* amorphous Ti0.6Al0.4O1.31N0.33 on 4H-SiC: ML-r²SCAN with hybrid band edges (remark: a learned potential made the glass; this method failed a lab check) conduction band discontinuity (insulator relative to the semiconductor) -0.50 eV
* MoTe2 monolayer covered by Sc0.7Si0.3O1.65: ML-r²SCAN with hybrid band edges (remark: a learned potential made the glass; this method failed a lab check) conduction band discontinuity (insulator relative to the semiconductor) 2.13 eV
* WS2 monolayer covered by Si0.6Tb0.4O1.8: ML-r²SCAN with hybrid band edges (remark: a learned potential made the glass; this method failed a lab check; 4f levels left out) conduction band discontinuity (insulator relative to the semiconductor) 2.47 eV
* GaN covered by Ho0.8Ta0.2O1.46N0.16: ML-r²SCAN with hybrid band edges (remark: a learned potential made the glass; this method failed a lab check; 4f levels left out) conduction band discontinuity (insulator relative to the semiconductor) 1.48 eV
* WSe2 monolayer covered by Si0.7Ga0.3O1.85: ML-r²SCAN with hybrid band edges (remark: a learned potential made the glass; this method failed a lab check) conduction band discontinuity (insulator relative to the semiconductor) 1.00 eV
* amorphous Sc0.9Hf0.1O1.55 on monolayer WS2: ML-r²SCAN with hybrid band edges (remark: a learned potential made the glass; this method failed a lab check) conduction band discontinuity (insulator relative to the semiconductor) 2.33 eV
* amorphous Mg1O0.61N0.26 on GaN: ML-r²SCAN with hybrid band edges (remark: a learned potential made the glass; this method failed a lab check) conduction band discontinuity (insulator relative to the semiconductor) -0.05 eV
* WS2 monolayer covered by Y0.7B0.3O1.5: ML-r²SCAN with hybrid band edges (remark: a learned potential made the glass; this method failed a lab check) conduction band discontinuity (insulator relative to the semiconductor) 3.13 eV
* amorphous La0.8Ba0.2O0.85N0.37 on GaN: ML-r²SCAN with hybrid band edges (remark: a learned potential made the glass; this method failed a lab check) conduction band discontinuity (insulator relative to the semiconductor) 0.31 eV
* GaN covered by Sc0.7Hf0.3O1.65: ML-r²SCAN with hybrid band edges (remark: a learned potential made the glass; this method failed a lab check) conduction band discontinuity (insulator relative to the semiconductor) 1.76 eV
* amorphous Ga0.9Hf0.1O1.33N0.15 on GaN: ML-r²SCAN with hybrid band edges (remark: a learned potential made the glass; this method failed a lab check) conduction band discontinuity (insulator relative to the semiconductor) 0.47 eV
* InGaP2 covered by Ti0.8Si0.2O1.71N0.19: ML-r²SCAN with hybrid band edges (remark: a learned potential made the glass; this method failed a lab check) conduction band discontinuity (insulator relative to the semiconductor) 0.81 eV
* amorphous Y0.6Ga0.4O1.5 on GaN: ML-r²SCAN with hybrid band edges (remark: a learned potential made the glass; this method failed a lab check) conduction band discontinuity (insulator relative to the semiconductor) 1.08 eV
* 4H-SiC covered by As0.6Tb0.4O2.1: ML-r²SCAN with hybrid band edges (remark: a learned potential made the glass; this method failed a lab check; 4f levels left out) conduction band discontinuity (insulator relative to the semiconductor) 0.61 eV
* 4H-SiC covered by Sm0.9Si0.1O1.55: ML-r²SCAN with hybrid band edges (remark: a learned potential made the glass; this method failed a lab check; 4f levels left out) conduction band discontinuity (insulator relative to the semiconductor) 0.15 eV
* GaAs covered by AlO0.6N0.6: ML-r²SCAN with hybrid band edges (remark: a learned potential made the glass; this method failed a lab check) conduction band discontinuity (insulator relative to the semiconductor) 1.50 eV
* Ge covered by Nb0.7Al0.3O2.2: ML-r²SCAN with hybrid band edges (remark: a learned potential made the glass; this method failed a lab check) conduction band discontinuity (insulator relative to the semiconductor) 1.35 eV
* InSb covered by Sc0.9Hf0.1O1.55: ML-r²SCAN with hybrid band edges (remark: a learned potential made the glass; this method failed a lab check) conduction band discontinuity (insulator relative to the semiconductor) 3.21 eV
* amorphous La0.6B0.4O1.5 on monolayer WSe2: ML-r²SCAN with hybrid band edges (remark: a learned potential made the glass; this method failed a lab check) conduction band discontinuity (insulator relative to the semiconductor) 3.00 eV
* GaAs covered by Hf0.6La0.4O1.8: ML-r²SCAN with hybrid band edges (remark: a learned potential made the glass; this method failed a lab check) conduction band discontinuity (insulator relative to the semiconductor) 2.09 eV
* 3C-SiC covered by Y0.9Ta0.1O1.6: ML-r²SCAN with hybrid band edges (remark: a learned potential made the glass; this method failed a lab check) conduction band discontinuity (insulator relative to the semiconductor) 2.67 eV
* amorphous Lu0.6Sn0.4O1.7 on monolayer WSe2: ML-r²SCAN with hybrid band edges (remark: a learned potential made the glass; this method failed a lab check) conduction band discontinuity (insulator relative to the semiconductor) 0.29 eV
* amorphous B0.8Zn0.2O1.4 on 4H-SiC: ML-r²SCAN with hybrid band edges (remark: a learned potential made the glass; this method failed a lab check) conduction band discontinuity (insulator relative to the semiconductor) 2.04 eV
* 4H-SiC covered by B0.8Si0.2O1.6: ML-r²SCAN with hybrid band edges (remark: a learned potential made the glass; this method failed a lab check) conduction band discontinuity (insulator relative to the semiconductor) 3.73 eV
* GaN covered by Ga0.7Zr0.3O1.65: ML-r²SCAN with hybrid band edges (remark: a learned potential made the glass; this method failed a lab check) conduction band discontinuity (insulator relative to the semiconductor) 0.91 eV
* MoTe2 monolayer covered by Hf0.7Ta0.3O1.31N0.56: ML-r²SCAN with hybrid band edges (remark: a learned potential made the glass; this method failed a lab check) conduction band discontinuity (insulator relative to the semiconductor) 0.90 eV
* 4H-SiC covered by Y0.6Tm0.4O1.9: ML-r²SCAN with hybrid band edges (remark: a learned potential made the glass; this method failed a lab check; 4f levels left out) conduction band discontinuity (insulator relative to the semiconductor) 0.16 eV
* MoTe2 monolayer covered by Hf0.8Zr0.2O1.45N0.36: ML-r²SCAN with hybrid band edges (remark: a learned potential made the glass; this method failed a lab check) conduction band discontinuity (insulator relative to the semiconductor) 1.44 eV
* amorphous Be2Y2O5 on Si: ML-r²SCAN with hybrid band edges (remark: a learned potential made the glass; this method failed a lab check) conduction band discontinuity (insulator relative to the semiconductor) 2.15 eV
* GaN covered by Zr0.5P0.5O1.64N0.41: ML-r²SCAN with hybrid band edges (remark: a learned potential made the glass; this method failed a lab check) conduction band discontinuity (insulator relative to the semiconductor) 2.26 eV
* 4H-SiC covered by CaSiO3: ML-r²SCAN with hybrid band edges (remark: a learned potential made the glass; this method failed a lab check) conduction band discontinuity (insulator relative to the semiconductor) 1.48 eV
* GaN covered by Sc0.6Ti0.4O1.46N0.16: ML-r²SCAN with hybrid band edges (remark: a learned potential made the glass; this method failed a lab check) conduction band discontinuity (insulator relative to the semiconductor) 0.95 eV